# Surrogate-model predictions for possibly hypothetical materials (not calculations)

| formula | method | remark | work of separation [J/m²] |
|---|---|---|---|
| Cmcm ZrSi (010)/Pca21 ZrO2 (110), coincidence cell 2 | ML-r2SCAN+rVV10 | this method failed a lab check | 1.53 |
| P4/mmm MnAl (201)/R-3m RbYS2 (11-20) | ML-r2SCAN+rVV10 | this method failed a lab check | 0.91 |
| P6422 TaSi2 (10-10)/Fm-3m GeTe (110) | ML-r2SCAN+rVV10 | this method failed a lab check | 1.80 |
| P63/mmc MoSe2 (0001)/F-43m CdSe (110) | ML-r2SCAN+rVV10 | this method failed a lab check | 0.24 |
| P63/mmc NbSe2 (0001)/P-1 CaGe2O5 (10-1) | ML-r2SCAN+rVV10 | this method failed a lab check | 0.37 |
| Fdd2 Au2O3(110) on Fm-3m PbS(100) | ML-r2SCAN+rVV10 | this method failed a lab check | 2.03 |
| I4/mmm Ba2ZrO4 (110)/Pmmn Cu3Sn (001) | ML-r2SCAN+rVV10 | this method failed a lab check | 1.05 |
| P42/mmc PtS (101)/P63/mmc LaSeF (10-12), coincidence cell 2 | ML-r2SCAN+rVV10 | this method failed a lab check | 1.07 |
| Pnma SrCO3 (101)/Pnma GeS (001) | ML-r2SCAN+rVV10 | this method failed a lab check | 0.34 |
| P-6m2 TaN(10-10) on Cmc21 Gd3GaO6(110) | ML-r2SCAN+rVV10 | this method failed a lab check | 1.21 |
| P63/mmc Ho (0001)/P3221 SiO2 (10-10) | ML-r2SCAN+rVV10 | this method failed a lab check | 3.68 |
| R-3m KLuS2 (10-14)/P63/mmc YCuO2 (11-20) | ML-r2SCAN+rVV10 | this method failed a lab check | 1.07 |
| Fm-3m Au (100)/P42/mnm MgF2 (110) | ML-r2SCAN+rVV10 | this method failed a lab check | 0.45 |
| Fm-3m PbSe (110)/P4/mbm YB4 (100) | ML-r2SCAN+rVV10 | this method failed a lab check | 1.75 |
| P21/c Ca3WO6 (010)/P63/mmc WB2 (0001), coincidence cell 2 | ML-r2SCAN+rVV10 | this method failed a lab check | 2.57 |
| Pa-3 PdAs2 (100)/P63/mmc Ta2GaC (0001) | ML-r2SCAN+rVV10 | this method failed a lab check | 3.56 |
| Fm-3m KCl (100)/Pmc21 AlInN2 (100) [wurtzite (11-20)] | ML-r2SCAN+rVV10 | this method failed a lab check | 0.69 |
| P63/mmc AuSn (10-10)/Pbcn BiVO4 (001) | ML-r2SCAN+rVV10 | this method failed a lab check | 0.49 |
| P63mc AlN (10-10)/P-3m1 Ag2F (01-11) | ML-r2SCAN+rVV10 | this method failed a lab check | 2.19 |
| Fm-3m Au (111)/Pnma La2TiO5 (001) | ML-r2SCAN+rVV10 | this method failed a lab check | 0.84 |
| C2/m TaAs2 (20-1)/P63/mmc MnAs (10-10) | ML-r2SCAN+rVV10 | this method failed a lab check | 1.45 |
| P-6m2 NbN (10-10)/P-4m2 InGaP2 (100) [zincblende (110)] | ML-r2SCAN+rVV10 | this method failed a lab check | 0.73 |
| R-3m Y2C (0001)/I4/mmm Ca4P2O (110) | ML-r2SCAN+rVV10 | this method failed a lab check | 0.77 |
| Immm Sr2PdO3 (001)/Pm-3m NdB6 (111) | ML-r2SCAN+rVV10 | this method failed a lab check | 1.02 |
| P41212 SiO2 (100)/Fd-3m ZnGa2O4 (110) | ML-r2SCAN+rVV10 | this method failed a lab check | 2.97 |
| Fm-3m CaSe (100)/Pnma IrSi (011) | ML-r2SCAN+rVV10 | this method failed a lab check | 0.92 |
| P63/mmc Pm (0001)/F-43m GaSb (110) | ML-r2SCAN+rVV10 | this method failed a lab check | 2.08 |
| P42/mnm MgF2 (101)/Pnma IrGe (011) | ML-r2SCAN+rVV10 | this method failed a lab check | 0.47 |
| Cmmm Ta5B6 (010)/Pm-3m LaPb3 (100) | ML-r2SCAN+rVV10 | this method failed a lab check | 2.61 |
| Fm-3m Rb2TeCl6(100) on C2/c LaNbO4(110) | ML-r2SCAN+rVV10 | this method failed a lab check | 0.45 |
| Fm-3m TiN (100)/P-3m1 BaMg2Sb2 (0001) | ML-r2SCAN+rVV10 | this method failed a lab check | 0.84 |
| P-3m1 Ta2C (0001)/Im-3m W (110), coincidence cell 2 | ML-r2SCAN+rVV10 | this method failed a lab check | 6.21 |